Estimates, from a fitted model

In Ca2NbO3N, ML-estimated index of refraction is 2.3.